CuZr2O5 [P21] by ML-r2SCAN meta-GGA => ε_s 20
Nb3O7F [Cm] by ML-HSE06 hybrid DFT => high-frequency dielectric constant 4.6
LaCrGeO5 [C2/c], at 300 K by ML-r2SCAN+U => k_L (no isotope scattering) 6 W/mK
BAl3P4 [P-43m] by ML-r2SCAN meta-GGA => hole eff. mass 0.6 mₑ
Ba11Sr4LaO16 [I4/mmm] by ML-r2SCAN+U => predicted band gap 0.0 eV
CaHgSn [Pnma], Sn_Hg + Hg_Sn antisite pair, charge: 0 by ML-r2SCAN meta-GGA => close anti-site pair energy 0.4 eV
AlxGa1−xN (x = 0.25)/In0.1875Al0.0625Ga0.75N, coherently strained to (0001)-oriented In0.1875Ga0.8125N by ML-HSE06 + spin-orbit coupling (remark: this method failed a lab check) => VBM of the first layer relative to the second layer -0.1 eV
orthorhombic BaMgF4 (010) on a rhombohedral Y6WO12 (10-11) substrate by ML-r2SCAN+rVV10 (remark: this method failed a lab check) => work of separation W_sep 1.1 J m-2
a-Ga–Ge–Se–S (24 at.% Ga, 6 at.% Ge, 35 at.% Se and 35 at.% S) by ML-r2SCAN+rVV10 (remark: a learned potential made the glass) => energy of formation -0.4 eV per atom
ZrAg deposited on InGaAs2 (001) by ML-r2SCAN meta-GGA => interfacial energy per unit area (γ_int) -0.8 J m-2
Ba2MoO5 [P1] by ML-HSE06 hybrid DFT => heat of formation -2.6 eV per atom
Ni(001) on AlN(10−10) (wurtzite structure) by ML-r2SCAN+rVV10 with HSE06 band edges => Φ_Bn 3.2 eV